Neural-network predictions for materials that may not exist:

Within ML-DFT-r2SCAN, a (001)-oriented Tm₃Sc₁₅Al₆N₁₁ surface (space group Fmmm) is found to have a workfunction of 3.34 eV.